Estimates, from a fitted model

# ML-estimated band gap [eV]; ML-estimated volume per atom [Å³]; ML-estimated Debye temperature [kelvin]
Y2Ge2Se7: 1.64 26 220
K2Li2GeS4: 3.45 23 268
TlP2S6F: 2.50 24 185
Hg2C2S3Br4: 2.81 26 119
VAg3S4: 1.28 24 178
Pt(BiSe2)2 (C2/m): 0.47 26 163
V3Cu5O12F: 1.96 11.8 429
Si0.2Cu8Ge0.8S6: 1.51 16.2 289
Eu0.99Sr0.01Te: 2.16 36 187
N1.8Br0.2 (P63/mmc, #194): 4.14 16.4 184
KLaGeSe4: 2.46 30 177
AgAl0.67In0.33Te2: 1.70 31 174
Ga0.99Sb1.01Se0.15: 0.68 28 263
Zn0.99La0.01O: 3.28 12.1 422
NaGaS2: 3.55 22 265
Ag0.7Na0.3ReO4: 3.02 14.4 204
InHg4As0.7Br5.3: 2.23 30 116
Ba3Ge4Nb6O26: 3.62 14.2 423
Br5.99Cs2Ga0.01Pd0.99: 1.55 33 117
Yb1.85Gd0.15O3: 4.93 14.2 388
K8Ce2N18O53: 3.51 13.9 242
Na2CdSiS4: 3.31 23 256
Al0.97AgGa0.03S2 (I-42d, #122): 3.28 21 275
Cs2Mg3Se4 (Ibam, #72): 3.66 31 188